Estimated by a model fitted to DFT

- tetragonal MnPd(110) deposited on cubic calcium telluride (100): surrogate r²SCAN+rVV10 (remark: this method failed a lab check: work of separation) ideal work of separation (W_sep) 1.09 J m-2
- I4/mcm CuAl2(101) on I4/mmm In(110): surrogate r²SCAN+rVV10 ideal work of separation (W_sep) 1.45 J m-2
- rhombohedral PdCoO₂(011̄2) deposited on hexagonal magnesium(0001): surrogate r²SCAN+rVV10 ideal work of separation (W_sep) 2.47 J m-2
- orthorhombic ScAlN₂(100) [wurtzite (11-20)] deposited on orthorhombic cadmium diphosphide (110): surrogate r²SCAN+rVV10 ideal work of separation (W_sep) 1.02 J m-2
- cubic tantalum carbide (100) deposited on cubic neodymium monosulfide (100): surrogate r²SCAN+rVV10 ideal work of separation (W_sep) 1.3 J m-2
- P6/mmm ThNi2(10-11) on Pm-3m HoHg(100): surrogate r²SCAN+rVV10 ideal work of separation (W_sep) 2.85 J m-2
- trigonal ditantalum nitride (112̄1̄) deposited on tetragonal NbBO₄(110): surrogate r²SCAN+rVV10 (remark: this method failed a lab check: work of separation) ideal work of separation (W_sep) 2.42 J m-2
- P63/mmc Mg(0001) on Pm-3m CsCl(100): surrogate r²SCAN+rVV10 (remark: this method failed a lab check: work of separation) ideal work of separation (W_sep) 0.26 J m-2